Si0.9Ge0.1C (#216) features an ML-estimated lattice constant a of 5.17 Å.

Just to confirm, the room-temperature ML-estimated lattice parameter a of CuAlHo4 (#216) is 1.01 nm.